Learned estimates of DFT results for known or invented materials:

* In<sub>0.875</sub>Ga<sub>0.125</sub>As<sub>0.25</sub>P<sub>0.75</sub>/In<sub>0.5</sub>Al<sub>0.5</sub>As<sub>0.625</sub>P<sub>0.375</sub> interface, strained to InP (001): ML-HSE06+SOC (remark: this method failed a lab check) valence-band edge of In<sub>0.875</sub>Ga<sub>0.125</sub>As<sub>0.25</sub>P<sub>0.75</sub> above that of In<sub>0.5</sub>Al<sub>0.5</sub>As<sub>0.625</sub>P<sub>0.375</sub> 0.06 eV
* In<sub>0.4375</sub>Al<sub>0.5625</sub>As<sub>0.25</sub>Sb<sub>0.75</sub>/Al<sub>0.125</sub>In<sub>0.875</sub>As interface, strained to Al<sub>0.0625</sub>Ga<sub>0.9375</sub>As<sub>0.3125</sub>Sb<sub>0.6875</sub> (001): ML-HSE06+SOC (remark: this method failed a lab check) valence-band edge of In<sub>0.4375</sub>Al<sub>0.5625</sub>As<sub>0.25</sub>Sb<sub>0.75</sub> above that of In<sub>0.875</sub>Al<sub>0.125</sub>As 0.52 eV
* In0.5625Ga0.4375As0.3125P0.6875/In0.3125Al0.1875Ga0.5P on InP(001): ML-HSE06+SOC (remark: this method failed a lab check) valence-band edge of In<sub>0.5625</sub>Ga<sub>0.4375</sub>As<sub>0.3125</sub>P<sub>0.6875</sub> above that of In<sub>0.3125</sub>Al<sub>0.1875</sub>Ga<sub>0.5</sub>P 0.07 eV
* In0.1875Al0.125Ga0.6875As0.4375P0.5625/Al0.25Ga0.75As0.8125P0.1875 on Ge(110): ML-HSE06+SOC (remark: this method failed a lab check) valence-band edge of In<sub>0.1875</sub>Al<sub>0.125</sub>Ga<sub>0.6875</sub>As<sub>0.4375</sub>P<sub>0.5625</sub> above that of Al<sub>0.25</sub>Ga<sub>0.75</sub>As<sub>0.8125</sub>P<sub>0.1875</sub> -0.10 eV
* MgS0.1875Se0.8125/In0.5Al0.5As0.875Sb0.125 on InP(001): ML-HSE06+SOC (remark: this method failed a lab check) valence-band edge of MgS<sub>0.1875</sub>Se<sub>0.8125</sub> above that of In<sub>0.5</sub>Al<sub>0.5</sub>As<sub>0.875</sub>Sb<sub>0.125</sub> -1.89 eV
* Al0.9375Ga0.0625As0.1875P0.8125/AlAs0.1875P0.8125 on GaP(001): ML-HSE06+SOC (remark: this method failed a lab check) valence-band edge of Al<sub>0.9375</sub>Ga<sub>0.0625</sub>As<sub>0.1875</sub>P<sub>0.8125</sub> above that of AlAs<sub>0.1875</sub>P<sub>0.8125</sub> 0.04 eV
* Zn<sub>0.3125</sub>Cd<sub>0.5</sub>Mg<sub>0.1875</sub>Se/CdTe<sub>0.3125</sub>Se<sub>0.6875</sub> interface, strained to Cd<sub>0.3125</sub>Mg<sub>0.6875</sub>Se<sub>0.5</sub>Te<sub>0.5</sub> (001): ML-HSE06+SOC (remark: this method failed a lab check) valence-band edge of Zn<sub>0.3125</sub>Cd<sub>0.5</sub>Mg<sub>0.1875</sub>Se above that of CdSe<sub>0.6875</sub>Te<sub>0.3125</sub> -0.33 eV
* GaP<sub>0.375</sub>As<sub>0.625</sub>/AlSb<sub>0.375</sub>P<sub>0.625</sub> interface, strained to InP (001): ML-HSE06+SOC (remark: this method failed a lab check) valence-band edge of GaAs<sub>0.625</sub>P<sub>0.375</sub> above that of AlP<sub>0.625</sub>Sb<sub>0.375</sub> 0.22 eV
* Al<sub>0.3125</sub>In<sub>0.6875</sub>Sb/AlSb<sub>0.75</sub>As<sub>0.25</sub> interface, strained to CdTe (110): ML-HSE06+SOC (remark: this method failed a lab check) valence-band edge of In<sub>0.6875</sub>Al<sub>0.3125</sub>Sb above that of AlAs<sub>0.25</sub>Sb<sub>0.75</sub> 0.18 eV
* In<sub>0.4375</sub>Al<sub>0.5625</sub>As<sub>0.75</sub>Sb<sub>0.25</sub>/AlP<sub>0.75</sub>As<sub>0.25</sub> interface, strained to AlAs<sub>0.8125</sub>Sb<sub>0.1875</sub> (001): ML-HSE06+SOC (remark: this method failed a lab check) valence-band edge of In<sub>0.4375</sub>Al<sub>0.5625</sub>As<sub>0.75</sub>Sb<sub>0.25</sub> above that of AlAs<sub>0.25</sub>P<sub>0.75</sub> 0.86 eV
* Si<sub>0.71875</sub>Ge<sub>0.15625</sub>Sn<sub>0.125</sub>/Ge<sub>0.125</sub>Si<sub>0.875</sub> interface, strained to Si<sub>0.25</sub>Ge<sub>0.75</sub> (001): ML-HSE06+SOC (remark: this method failed a lab check) valence-band edge of Si<sub>0.71875</sub>Ge<sub>0.15625</sub>Sn<sub>0.125</sub> above that of Si<sub>0.875</sub>Ge<sub>0.125</sub> 0.17 eV
* AlSb<sub>0.5</sub>As<sub>0.5</sub>/Al<sub>0.25</sub>In<sub>0.75</sub>P interface, strained to InP (001): ML-HSE06+SOC (remark: this method failed a lab check) valence-band edge of AlAs<sub>0.5</sub>Sb<sub>0.5</sub> above that of In<sub>0.75</sub>Al<sub>0.25</sub>P 0.49 eV
* CdTe/Cd<sub>0.9375</sub>Zn<sub>0.0625</sub>Te interface, strained to InP (001): ML-HSE06+SOC (remark: this method failed a lab check) valence-band edge of CdTe above that of Zn<sub>0.0625</sub>Cd<sub>0.9375</sub>Te 0.00 eV
* AlP/AlSb<sub>0.1875</sub>As<sub>0.8125</sub> interface, strained to InP (001): ML-HSE06+SOC (remark: this method failed a lab check) valence-band edge of AlP above that of AlAs<sub>0.8125</sub>Sb<sub>0.1875</sub> -0.43 eV
* Mg<sub>0.6875</sub>Hg<sub>0.3125</sub>S/In<sub>0.0625</sub>Ga<sub>0.9375</sub>As<sub>0.3125</sub>Sb<sub>0.6875</sub> interface, strained to InP (001): ML-HSE06+SOC (remark: this method failed a lab check) valence-band edge of Hg<sub>0.3125</sub>Mg<sub>0.6875</sub>S above that of In<sub>0.0625</sub>Ga<sub>0.9375</sub>As<sub>0.3125</sub>Sb<sub>0.6875</sub> -2.01 eV
* In<sub>0.125</sub>Al<sub>0.1875</sub>Ga<sub>0.6875</sub>As<sub>0.5625</sub>P<sub>0.4375</sub>/In<sub>0.8125</sub>Ga<sub>0.1875</sub>As<sub>0.0625</sub>P<sub>0.9375</sub> interface, strained to GaAs (001): ML-HSE06+SOC (remark: this method failed a lab check) valence-band edge of In<sub>0.125</sub>Al<sub>0.1875</sub>Ga<sub>0.6875</sub>As<sub>0.5625</sub>P<sub>0.4375</sub> above that of In<sub>0.8125</sub>Ga<sub>0.1875</sub>As<sub>0.0625</sub>P<sub>0.9375</sub> 0.04 eV